Compound	Theory	Remark	Reversible work per unit area to separate the interface into two free surfaces [J m⁻²]
Zn(0001) on CaCO3(10−14) (calcite structure)	ML-r2SCAN+rVV10	this method failed a lab check	0.44
ζ-Fe2N-structured V2C(111) with a CuZn(110) overlayer	ML-r2SCAN+rVV10	this method failed a lab check	2.99
B-type pentoxide-structured Nb2O5(100) with a RuAl(110) overlayer	ML-r2SCAN+rVV10	this method failed a lab check	1.46
Ti-ended 211 MAX-structured Ti2GaC(0001) with a Sr(001) overlayer	ML-r2SCAN+rVV10	this method failed a lab check	1.77